{"formula": "BaS3", "sg": "P-421m", "case": "substitutional F on the S site (FS)", "xc": "ML-DD-RSH-CAM", "remark": "further charges may be stable", "charge-state transition level (+/0) referenced to the VBM [eV]": 0.53}
{"formula": "ordered Sr0.8Ca0.2O", "sg": "I4/m", "case": "substitutional Ir on the O site (IrO)", "xc": "ML-hybrid DFT (HSE06)", "remark": "further charges may be stable", "charge-state transition level (+/0) referenced to the VBM [eV]": 1.99}
{"formula": "Sr2SiO4", "sg": "Fddd", "case": "interstitial O", "xc": "ML-hybrid DFT (HSE06)", "remark": "further charges may be stable", "charge-state transition level (+/0) referenced to the VBM [eV]": 0.70}
{"formula": "ZnRh2O4", "sg": "Fd-3m", "case": "V on Rh's site", "xc": "ML-hybrid DFT (HSE06)", "remark": "further charges may be stable", "charge-state transition level (+/0) referenced to the VBM [eV]": 0.79}